However they are worded, all statements below give machine-learned estimates of the named method's results, not calculations or measurements. Some random noise has been added.

Modelling the tin–copper complex (Sn$_{Cd}$–Cu$_{i}$) in cadmium telluride with surrogate HSE06 hybrid DFT, one finds that the binding energy of the complex (energy cost of separating the pair) for neutral defects is 0.5 eV.
Surrogate HSE06 hybrid DFT binding energy (> 0 is attractive) for neutral pair from neutral constituents for the Be_Si–Cr_i complex in zincblende Si0.5Ge0.5 (ordered arrangement of the alloy atoms): 1.93 eV.
System: a nearest-neighbor N_{i}–P_{Ca} pair in fluorite calcium difluoride; functional: surrogate HSE06 hybrid DFT; E_b for neutral pair from neutral constituents (energy released on pairing): 5.7 eV.
Evaluating the work of separation after relaxation for the gold(001)/rutile-type iridium oxide (100) interface with 10.6 atoms/nm² of chlorine (remark: this method has passed no lab check, and failed one on pairs that react) with surrogate r²SCAN+rVV10 gives 1.85 J/m².
The entry for the Gd3Si5/germanium(111) interface with one antimony atom in place of a host Ge atom (remark: an idealized interface) records the surrogate r2SCAN meta-GGA segregation energy as about -0.98 eV.
In the case of interstitial platinum at the silicon(001) face beneath a layer of YIn3 (remark: an idealized interface), the dopant segregation energy from surrogate r2SCAN meta-GGA is -3.5 eV.
In surrogate r2SCAN meta-GGA, the segregation energy (minimum dopant energy over interface sites minus its energy within the semiconductor) associated with the Mg_Si substitutional defect in the interfacial region of HfGe/silicon(111) (remark: an idealized interface) is -3.40 eV.
Turning to tin(100) on silica(111) (α-cristobalite type) with zirconium at an areal density of 12.4 nm^-2 between them (remark: not checked against measurements), the surrogate r2SCAN meta-GGA work of separation (relaxed separated slabs minus the joined interface, per unit area, with the impurity on its preferred side) amounts to 1.76 J/m².
Question: For H on O's site next to interstitial Mo in cubic Y2O3 (Ia-3), what is the binding energy (positive if they attract) (between neutral defects) in surrogate HSE06 hybrid DFT? Answer: about 2.57 eV.
Within surrogate r2SCAN meta-GGA, the bulk-to-interface segregation energy for substitutional nitrogen on the Si site at the boundary between silicon(110) and a film of hafnium (remark: an idealized interface) comes to about -2.61 eV.
Surrogate HSE06 hybrid DFT binding energy (positive if they attract) (between neutral defects) for the Ba_In–Nb_i pair in indium gallium zinc oxide (P2/m, an ordered alloy): about 3.4 eV.
Surrogate r²SCAN+rVV10 | yttrium(0001) deposited over carbon at 10.6 atoms per nm² on zirconia(001) (tetragonal zirconia type) (remark: this method failed a lab check: a work of adhesion's change between two substrates) | interfacial work of separation (both surfaces relaxed, impurity retained by the one that binds it more strongly) | about 1.31 J/m²
Next is the iron(110)/caesium chloride-type ruthenium monosilicide (110) interface after the addition of an amount of hydrogen equivalent to 0.58 ML (remark: this method has passed no lab check, and failed one on pairs that react), where surrogate r²SCAN+rVV10 puts the relaxed work of adhesion at about 3.1 J/m².
Based on surrogate r2SCAN meta-GGA, the interfacial dopant segregation energy for a substitutional nitrogen atom at the interface of zirconium monogermanide on germanium(001) (remark: an idealized interface) is estimated at -3.2 eV.
